Q: What does ML-HSE06 give for a Ge_i center in distrontium germanide (space group Pnma) (remark: further charges may be stable)?
A: The transition level above valence band (0/-1) is 0.59 eV.

Q: What does ML-r2SCAN+rVV10 give for amorphous germanium-nitrogen-tellurium (11 at.% Ge, 18 at.% N and 71 at.% Te, 2.456 g/cc) (remark: a learned potential made the glass)?
A: The formation energy is 0.23 eV/atom.

Task: estimate the ML-r²SCAN result for PdRuNbO6 (space group P2_1/c).
Answer: energy of formation -1.61 eV/atom

Task: estimate the ML-r²SCAN result for KNdCdS3 (space group P3m1) (remark: 4f levels left out).
Answer: estimated band gap 2.70 eV

Task: estimate the ML-r²SCAN result for K6Cd3Sn4Te13Ir (space group P-1).
Answer: electronic permittivity 7.25

Q: What does ML-r²SCAN give for Zr9Sc8Zn3GaIr3 (space group P1)?
A: The estimated band gap is 0.00 eV.

Task: estimate the ML-PBEsol result for Zr3Os3GaP2(10-11) surface (space group P-62m).
Answer: surface energy 2.30 J/m2

Task: estimate the ML-r2SCAN+rVV10 with HSE06 band edges result for the Sb (0001)–1L PtS2 interface (remark: this method failed a lab check).
Answer: electron barrier 0.45 eV

Q: What does ML-r²SCAN give for BaP2N4 (space group Cc)?
A: The mean electron mass is 1.19 m_e.

Q: What does ML-r²SCAN give for TlBa2Ho(PO4)2 (space group P-3m1)?
A: The static permittivity is 18.7.

Q: What does ML-r²SCAN give for CaZn2Pd3 (space group P4/mmm)?
A: The estimated band gap is 0.00 eV.

Q: What does ML-r2SCAN with hybrid band edges give for an amorphous Pr0.9Zn0.1O1.05N0.26/GaN stack (remark: a learned potential made the glass; this method failed a lab check; 4f levels left out)?
A: The electron barrier is 0.73 eV.

Task: estimate the ML-r2SCAN+rVV10 result for Al (001) on Ta2C (01−11) (remark: this method failed a lab check).
Answer: work of separation 3.07 J/m²

Task: estimate the ML-r²SCAN result for Sc3Ru2PdCo3 (space group P-62m).
Answer: estimated band gap 0.00 eV

Task: estimate the ML-r²SCAN result for Pr2Ti2O5Se2 (space group I4/mmm) (at 300 K).
Answer: isotopically pure lattice thermal conductivity 5.4 W/(m K)

Task: estimate the ML-r2SCAN with hybrid band edges result for an amorphous Ho0.7Pr0.3O1.5/GaN stack (remark: a learned potential made the glass; this method failed a lab check; 4f levels left out).
Answer: electron barrier 1.37 eV

Q: What does ML-r2SCAN+rVV10 give for SrLaAuSe2S (space group Cmcm) (remark: without LO-TO splitting)?
A: The top optical phonon is 246 cm-1.

Q: What does ML-r2SCAN+U give for BiNiYO6 (space group Cmm2)?
A: The bulk modulus is 148 GPa.

Task: estimate the ML-r2SCAN+rVV10 result for AgSe2Cl (space group C2/m).
Answer: hole mass 0.52 m_e

Q: What does ML-r²SCAN give for amorphous Ga83La17 oxynitride with 24% N (remark: a learned potential made the glass)?
A: The estimated gap with tail states is 2.65 eV.

Task: estimate the ML-r²SCAN result for SrGa2Ag3Au3 (space group C2/m).
Answer: shear modulus 21.2 GPa

Q: What does ML-PBEsol give for MgIn2GeAs4 (space group Cmmm)?
A: The estimated band gap is 0.00 eV.

Q: What does ML-HSE06 with spin-orbit coupling give for NaGaAs (space group Imm2)?
A: The estimated band gap is 0.60 eV.

Q: What does ML-r²SCAN give for Y2TlPb3(151) surface (space group Cmmm)?
A: The work function is 3.64 eV.

Task: estimate the ML-RPBE result for NiPdTi2(001) surface (space group P2_1/m).
Answer: adsorption energy of O by RPBE -2.00 eV

Q: What does ML-r2SCAN+rVV10 give for Y2HgSe4 (space group Fd-3m) (remark: without LO-TO splitting)?
A: The top optical phonon is 231 cm-1.

Task: estimate the ML-r²SCAN result for VLa on amorphous ZrO2 (remark: a learned potential made the glass; this method failed a lab check).
Answer: effective work function 3.57 eV

Task: estimate the ML-r²SCAN result for SrUS4 (space group P-3) (remark: without LO-TO splitting).
Answer: top optical phonon 374 cm-1

Task: estimate the ML-HSE06 result for MgLu2O4 (space group Pnma).
Answer: energy of formation -3.33 eV/atom

Q: What does ML-r2SCAN+rVV10 give for bilayer TaSe2Cl2 (remark: this method failed a lab check)?
A: The work of separation is 0.234 J/m².

Q: What does ML-r²SCAN give for amorphous iridium-tungsten-titanium-boron (23 at.% Ir, 16 at.% W, 9 at.% Ti and 52 at.% B) (remark: a learned potential made the glass)?
A: The density is 12.98 g/cm³.

Task: estimate the ML-r²SCAN result for an amorphous SiO2/HfO2 gate stack with 75% Ti–25% La oxide dipole layer (remark: a learned potential made the glass; this method failed a lab check; the HfO2 is largely crystalline).
Answer: threshold shift -0.219 V